Q: What does ML-r²SCAN+rVV10 give for orthorhombic CsCeMnS<sub>3</sub> (space group Cmcm)?
A: The hole mass is 34 m_e.

Task: estimate the ML-r²SCAN+rVV10 result for Na3Ba3Sb2As (space group P-62m).
Answer: hole mass 0.5 m_e

Task: estimate the ML-r²SCAN+rVV10 result for triclinic Li<sub>2</sub>PbOsCl<sub>8</sub> (space group P-1).
Answer: hole mass 4 m_e

Q: What does ML-r²SCAN give for Mg2W3O8 (space group P213)?
A: The hole mass is 15 m_e.

Task: estimate the ML-r²SCAN+rVV10 result for monoclinic YSnF<sub>7</sub> (space group P2<sub>1</sub>).
Answer: hole mass 19 m_e

Q: What does ML-r²SCAN+rVV10 give for monoclinic Na<sub>5</sub>LiCl<sub>6</sub> (space group C2/m)?
A: The hole mass is 3.0 m_e.

Task: estimate the ML-r²SCAN+rVV10 result for triclinic NaAu(CN<sub>3</sub>S<sub>2</sub>)<sub>2</sub>·3H<sub>2</sub>O (space group P-1).
Answer: hole mass 5 m_e

Q: What does ML-r²SCAN+rVV10 give for monoclinic Rh<sub>2</sub>Se<sub>2</sub>BrCl (space group Cm)?
A: The hole mass is 1.5 m_e.